Learned estimates of DFT results (not first-principles results):

ML-r2SCAN+rVV10 predicts that bismuth oxyfluoride (#129) (at 300 K) has a ρc_v of 2.51 MJ/(m³ K).
ML-r2SCAN gives ZnFe2As6O18 (P21) (at 300 K) a ρc_v of 2.24 MJ/(m³ K).
ML-r2SCAN gives W2O3(PO4)2 (Pnma) (at 300 K) a ρc_v of 2.00 MJ/(m³ K).
ML-r2SCAN gives elpasolite F₆InK₂Na (at 300 K) a ρc_v of 2.36 MJ/(m³ K).